A fitted model's guesses for materials that may not exist (not calculations).

Calculations on niobium dihydride/beryllium telluride (110) with ML-DFT (r2SCAN) yield an interface energy of 1.05 J/m².